Properties predicted by machine learning for possibly hypothetical materials (not simulated directly):

When Ta₀.₈₃W₀.₁₇O₂.₅₈ glass is calculated with ML-r2SCAN (remark: a learned potential made the glass), the static dielectric constant is 18.1.